Estimates for ideal, clean interfaces

ML-estimated r2SCAN+rVV10 run on Ni(111) on Sr-terminated orthorhombic perovskite-type SrHfO3(101) (remark: this method failed a lab check: a work of adhesion's change between two substrates) finished: work of interfacial separation per unit area = 1.4 J/m2
ML-estimated r2SCAN+rVV10 run on Fm-3m Cu(111) on Fm-3m MnSe(100) (remark: this method failed a lab check: work of separation) finished: interface separation energy = 1.3 J/m2
ML-estimated r2SCAN+rVV10 run on Pnnm FeSe2(010) on P42/mmc PtS(110) finished: interface separation energy = 1.3 J/m2
ML-estimated r2SCAN+rVV10 run on ZrW2(110) (Fd-3m)/Cu2ZnGeS4(110) (I-42m) interface (remark: this method failed a lab check: work of separation) finished: interface separation energy = 3.2 J/m2
ML-estimated r2SCAN+rVV10 run on Mo(110) (Im-3m)/InS(100) (Pnnm) interface (remark: this method failed a lab check: work of separation) finished: interface separation energy = 2.5 J/m2
ML-estimated r2SCAN+rVV10 run on Pm-3m SrTl(111) on Pm-3m AuZn(100) finished: interface separation energy = 2 J/m2
ML-estimated r2SCAN+rVV10 run on MgB2(10-11) (P6/mmm)/YSi2(10-10) (P6/mmm) interface finished: interface separation energy = 2 J/m2
ML-estimated r2SCAN+rVV10 run on MoP(0001) (P-6m2)/Ta2C(0001) (P-3m1) interface finished: interface separation energy = 6.5 J/m2
ML-estimated r2SCAN+rVV10 run on P6/mmm LaGa2(10-11) on P63/mmc InGaO3(0001) (remark: this method failed a lab check: work of separation) finished: interface separation energy = 2.4 J/m2
ML-estimated r2SCAN+rVV10 run on Pm-3m HfRu(111) on Fd-3m Ge(111) (remark: this method failed a lab check: work of separation) finished: interface separation energy = 3.3 J/m2
ML-estimated r2SCAN+rVV10 run on Ta3Al2C(110) (P4_132)/Ba3As14(010) (P2_1/c) interface (remark: this method failed a lab check: work of separation) finished: interface separation energy = 2.2 J/m2
ML-estimated r2SCAN+rVV10 run on Sb2TeSe2(0001) (R3m)/BaTe(100) (Fm-3m) interface finished: interface separation energy = 0.3 J/m2
ML-estimated r2SCAN+rVV10 run on CuNbO3(110) (C2/m)/AlTaO4(010) (Pbcn) interface finished: interface separation energy = 1.6 J/m2
ML-estimated r2SCAN+rVV10 run on FePt(101) (P4/mmm)/AgInS2(101) (I-42d) interface (remark: this method failed a lab check: work of separation) finished: interface separation energy = 1.6 J/m2
ML-estimated r2SCAN+rVV10 run on Pnma Ir2Si(001) on R3m KBrO3(11-20) (remark: this method failed a lab check: work of separation) finished: interface separation energy = 1.4 J/m2
ML-estimated r2SCAN+rVV10 run on ThRh3(100) (Pm-3m)/MgCu2(111) (Fd-3m) interface finished: interface separation energy = 3.9 J/m2
ML-estimated r2SCAN+rVV10 run on I-42d CaGeN2(110) on I41/a AgTcO4(001) finished: interface separation energy = 1.3 J/m2
ML-estimated r2SCAN+rVV10 run on Ru(0001) (P6_3/mmc)/LiPb(11-20) (R-3m) interface finished: interface separation energy = 2.5 J/m2
ML-estimated r2SCAN+rVV10 run on Be(0001) (P6_3/mmc)/KBr(110) (Fm-3m) interface (remark: this method failed a lab check: work of separation) finished: interface separation energy = 0.3 J/m2
ML-estimated r2SCAN+rVV10 run on YB4(100) (P4/mbm)/Ni3Sn4(20-1) (C2/m) interface finished: interface separation energy = 2.6 J/m2
ML-estimated r2SCAN+rVV10 run on Fm-3m Cu(110) on P21/m Ir4Si5(001) finished: interface separation energy = 3.4 J/m2
ML-estimated r2SCAN+rVV10 run on HfSi(210) (Pnma)/ScSi(111) (Cmcm) interface finished: interface separation energy = 2.6 J/m2
ML-estimated r2SCAN+rVV10 run on GeSb2Te4(0001) (R-3m)/Cu2ZnGeS4(001) (I-42m) interface finished: interface separation energy = 0.4 J/m2
ML-estimated r2SCAN+rVV10 run on F-43m CdTe(110) on F-43m TmNiSb(110) finished: interface separation energy = 1.6 J/m2
ML-estimated r2SCAN+rVV10 run on LuRh2(111) (Fd-3m)/YCu5(0001) (P6/mmm) interface finished: interface separation energy = 4.4 J/m2
ML-estimated r2SCAN+rVV10 run on ZnCl2(100) (Pna2_1)/MnS(100) (Fm-3m) interface finished: interface separation energy = 0.6 J/m2
ML-estimated r2SCAN+rVV10 run on Ir(111) on molybdenum disilicide-type MoSi2(110) (remark: this method has passed no lab check, and failed one on pairs that react) finished: work of interfacial separation per unit area = 4.6 J/m2
ML-estimated r2SCAN+rVV10 run on ZnP2(001) (P4_32_12)/InSe(0001) (R3m) interface finished: interface separation energy = 0.3 J/m2
ML-estimated r2SCAN+rVV10 run on V(110) on fluorite-type SrF2(110) (remark: this method failed a lab check: a work of adhesion's change between two substrates) finished: work of interfacial separation per unit area = 0.8 J/m2
ML-estimated r2SCAN+rVV10 run on Ir2Si(010) (Pnma)/Na2S(110) (Fm-3m) interface (remark: this method failed a lab check: work of separation) finished: interface separation energy = 1 J/m2
ML-estimated r2SCAN+rVV10 run on Cs2TeCl6(111) (Fm-3m)/BaMg2Sb2(0001) (P-3m1) interface finished: interface separation energy = 0.3 J/m2
ML-estimated r2SCAN+rVV10 run on La(001) on ZrO2(111) (baddeleyite structure) (remark: this method failed a lab check: a work of adhesion's change between two substrates) finished: work of interfacial separation per unit area = 1.4 J/m2